Formula, Symmetry, Functional, Result
orthorhombic La₇YLu₈O₂₄, "Fddd, orthorhombic", ML-r2SCAN, hole mass 2.23 m_e
SrCa2VF8, P2/m, ML-r²SCAN+U, hole mass 26.0 m_e
Mg4HfP4, P-1, ML-r2SCAN, hole mass 0.84 m_e
tetragonal Fr₄TlBr₅, "I4, tetragonal", ML-r²SCAN+rVV10, hole mass 2.54 m_e
rhombohedral K₂TiSi₆O₁₅, "R3, rhombohedral", ML-r2SCAN, hole mass 8.8 m_e
monoclinic KNbO₂(SeO₃), "P2₁, monoclinic", ML-r2SCAN, hole mass 4.8 m_e
Rb3PaNp3S8, R-3m, ML-r²SCAN+rVV10, hole mass 8.9 m_e
trigonal LiSc(CrO₄)₂, "P3̄m1, trigonal", ML-r2SCAN, hole mass 2.79 m_e
tetragonal Rb₂PuGe₂PbSe₆, "P4̄2₁m, tetragonal", ML-r²SCAN+rVV10, hole mass 2.16 m_e
triclinic CoSiRhSe₅, "P1̄, triclinic", ML-r²SCAN+rVV10, hole mass 1.15 m_e
orthorhombic CsHo₃Te₅, "Pnma, orthorhombic", ML-r²SCAN+rVV10, hole mass 0.56 m_e
monoclinic HfTiCo₂Bi₂, "Pm, monoclinic", "ML-HSE06 with spin-orbit coupling where it matters, averaged at 300 K", mean hole mass in HSE06 1.01 mₑ